Machine-learning estimates, not calculations

{"formula": "monoclinic HfO2", "sg": "P21/c", "case": "nearest-neighbour pair of N at a site normally held by O and a single O vacancy", "xc": "ML-HSE06", "binding energy at E_F = the conduction band's bottom [eV]": -0.22}
{"formula": "4H-SiC", "case": "Li at an interstitial site and one Li atom in an interstitial position side by side", "xc": "ML-estimated HSE06", "remark": "shallow levels aren't counted", "+2/0 level relative to the VBM [eV]": 2.33}
{"formula": "ZrO2", "sg": "P42/nmc", "case": "migration of interstitial Mo, tetragonal, charge +6", "xc": "surrogate HSE06", "migration barrier [eV]": 2.9}
{"formula": "α-Al2O3", "case": "0 state of Zr on interstitial sites", "xc": "surrogate HSE06", "migration energy [eV]": 2.17}